# A fitted model's guesses for possibly hypothetical materials (not first-principles results)

ML-r²SCAN+rVV10 run on Na5RbIn2Bi2As2 [P3m1], temperature: 300 finished: mean lattice thermal conductivity with one isotope of each element at 300 K by the Boltzmann equation in r2SCAN = 0.86 W/(m K)
ML-r2SCAN meta-GGA run on LiMg4MnSi2Sn2Sb9 [P-1] finished: mean lattice thermal conductivity with one isotope of each element at 300 K by the Boltzmann equation in r2SCAN = 2.02 W/(m K)